Please note that all values here are machine-learned estimates of the indicated method's results, not actual calculations or measurements. Some random noise has been added.

Our ML-r2SCAN meta-GGA estimate of the relaxed separation work (lower of the values for leaving the impurity on the film or on the substrate) for Sc(0001) on W2C(111) (ζ-Fe2N type) with Al impurities at 8.8e14 cm⁻² where the two meet (remark: not checked against measurements) is 3.4 J/m^2.
The ML-r2SCAN meta-GGA best-site segregation energy (interface minus semiconductor interior) for a single Sb atom replacing Si at the plane of contact between CoSi and Si(111) (remark: an idealized interface) is -1.1 eV.
The entry for Mo(110) in contact with TaN(11-20) (ε-TaN structure) across an interface containing O at 10.2 atoms per nm² (remark: not checked against measurements) records the ML-r2SCAN meta-GGA relaxed separation work (lower of the values for leaving the impurity on the film or on the substrate) as about 0.21 J/m^2.
For reference, the ML-HSE06 hybrid DFT attachment energy (one extra neutral interstitial joining a neutral cluster, positive if bound) for an interstitial S atom added to a single Zn4V defect in α-Ge is about 5.46 eV.
Method: ML-r2SCAN meta-GGA; property: segregation energy (minimum dopant energy over interface sites minus its energy within the semiconductor); structure: the Cl_i defect at the plane of contact between Y5Ge3 and Si(001) (remark: an idealized interface); value: -4.2 eV.
